A fitted model's guesses for real and hypothetical materials

formula	functional	remark	mass density ρm [g/cc]
amorphous Bi64Sb36 oxide	ML-r2SCAN+rVV10	a learned potential made the glass	7.6
amorphous Si50Ge26S24	ML-r2SCAN+rVV10	a learned potential made the glass	3.3
amorphous Se51Sb19Sn16Ga14	ML-r2SCAN+rVV10	a learned potential made the glass	5.3
amorphous Y0.48Al0.44Sc0.08O1.29N0.14	ML-r2SCAN+rVV10	a learned potential made the glass	4.2